According to ML-r²SCAN with HSE06 band edges, interstitial O in MoO2Cl2 (Cc) (in the growth that favours it most) (remark: further charges may be stable) has a formation energy with the Fermi level at midgap of 2.2 eV.

At the ML model of the study of a defect (r²SCAN+rVV10, against HSE06's band edges, with one trapped carrier's self-interaction removed) level, a Ga-on-Sb antisite (GaSb) in Sr2GaSbO6 (#14) (remark: further charges may be stable) shows a defect formation energy at mid-gap under the most favorable growth conditions of 1.7 eV.

At the ML-r²SCAN with HSE06 band edges level, F on O's site in Al4B6O15 (R3) (in the growth that favours it most) (remark: further charges may be stable) shows a formation energy with the Fermi level at midgap of 1.5 eV.

According to an ML model of the study of a defect (r²SCAN, against HSE06's band edges, with one trapped carrier's self-interaction removed), W incorporated on the Ta sublattice (WTa) in lithiotantite (LiTa3O8) (remark: further charges may be stable) has a defect formation energy at mid-gap under the most favorable growth conditions of -0.6 eV.

At the ML-r²SCAN with HSE06 band edges level, an O vacancy defect (Va_O) in AgVMoTeO8 (#2) (under the most favorable growth conditions for the defect) (remark: further charges may be stable) shows a formation energy with the Fermi level at midgap of 1.5 eV.

At the ML model of the study of a defect (r²SCAN+rVV10, against HSE06's band edges) level, an interstitial C atom (C_i) in MgIn4As4S (#160) (remark: further charges may be stable) shows a defect formation energy at mid-gap under the most favorable growth conditions of 4.2 eV.

At the ML-r²SCAN with HSE06 band edges level, Sc incorporated on the Zr sublattice (ScZr) in strontium zirconium trioxide (#221) (under the most favorable growth conditions for the defect) (remark: further charges may be stable) shows a formation energy with the Fermi level at midgap of -0.5 eV.

At the ML model of the study of a defect (r²SCAN, against HSE06's band edges) level, Al incorporated on the Si sublattice (Al_Si) in V2CdSiTeS3 (#8) (remark: further charges may be stable) shows a defect formation energy at mid-gap under the most favorable growth conditions of 0.4 eV.

According to ML-r²SCAN with HSE06 band edges, a Rh vacancy defect (VRh) in LaRhTeO6 (#148) (under the most favorable growth conditions for the defect) (remark: further charges may be stable) has a formation energy with the Fermi level at midgap of 2.1 eV.

At the ML-r²SCAN with HSE06 band edges level, a Sc vacancy defect (VSc) in AgSc2O2(PO4) (#4) (under the most favorable growth conditions for the defect) (remark: further charges may be stable) shows a formation energy with the Fermi level at midgap of 0.6 eV.

According to an ML model of the study of a defect (r²SCAN, against HSE06's band edges), Ge on Bi's site in Bi2O2(SO4) (C2/c) (remark: further charges may be stable) has a defect formation energy at mid-gap under the most favorable growth conditions of 1.8 eV.

At the ML-r²SCAN+rVV10 with HSE06 band edges level, Mg incorporated on the Al sublattice (MgAl) in AgZn2AlTe4 (#121) (under the most favorable growth conditions for the defect) (remark: further charges may be stable) shows a formation energy with the Fermi level at midgap of 0.0 eV.

At the ML-r²SCAN with HSE06 band edges level, S on O's site in LuGa3O6 (I41/acd) (in the growth that favours it most) (remark: further charges may be stable) shows a formation energy with the Fermi level at midgap of 1.9 eV.

According to an ML model of the study of a defect (r²SCAN, against HSE06's band edges), Ti incorporated on the Hf sublattice (TiHf) in gamma-Hf(H2PO4)(PO4)·2H2O (remark: further charges may be stable) has a defect formation energy at mid-gap under the most favorable growth conditions of 0.8 eV.

At the ML-r²SCAN+rVV10 with HSE06 band edges level, Er incorporated on the Hf sublattice (ErHf) in Tl2HfSe3 (#11) (under the most favorable growth conditions for the defect) (remark: further charges may be stable) shows a formation energy with the Fermi level at midgap of -0.4 eV.

At the ML model of the study of a defect (r²SCAN, against HSE06's band edges) level, Pd incorporated on the Bi sublattice (PdBi) in K3Ag3Bi2 (#166) (remark: further charges may be stable) shows a defect formation energy at mid-gap under the most favorable growth conditions of 1.7 eV.

At the ML model of the study of a defect (r²SCAN, against HSE06's band edges) level, an interstitial Si atom (Si_i) in ordered Sn0.75Ge0.25O2 (#71) (remark: further charges may be stable) shows a defect formation energy at mid-gap under the most favorable growth conditions of -0.4 eV.

At the ML-r²SCAN with HSE06 band edges level, N incorporated on the O sublattice (NO) in Ba3Zr2O7 (#139) (under the most favorable growth conditions for the defect) (remark: further charges may be stable) shows a formation energy with the Fermi level at midgap of 1.5 eV.

At the ML model of the study of a defect (r²SCAN, against HSE06's band edges) level, an interstitial Li atom (Li_i) in InGa2AlO6 (#15) (remark: further charges may be stable) shows a defect formation energy at mid-gap under the most favorable growth conditions of 0.2 eV.

According to ML-r²SCAN+rVV10 with HSE06 band edges, F on Te's site in Na2Mg5GeTe5O3 (P-43m) (in the growth that favours it most) (remark: further charges may be stable) has a formation energy with the Fermi level at midgap of 1.5 eV.

At the ML model of the study of a defect (r²SCAN+rVV10, against HSE06's band edges) level, an interstitial H atom (H_i) in BiSbTe3 (#160) (remark: further charges may be stable) shows a defect formation energy at mid-gap under the most favorable growth conditions of 1.6 eV.

According to ML-r²SCAN+rVV10 with HSE06 band edges, As incorporated on the Te sublattice (AsTe) in CaAl2Te4 (#125) (under the most favorable growth conditions for the defect) (remark: further charges may be stable) has a formation energy with the Fermi level at midgap of 0.9 eV.

At the ML-r²SCAN with HSE06 band edges level, Li on Ca's site in Ca2Pb3O8 (C2/m) (in the growth that favours it most) (remark: further charges may be stable) shows a formation energy with the Fermi level at midgap of 1.9 eV.

According to ML-r²SCAN with HSE06 band edges, Nb on Ag's site in AgBiSCl2 (Cmcm) (in the growth that favours it most) (remark: further charges may be stable) has a formation energy with the Fermi level at midgap of 1.9 eV.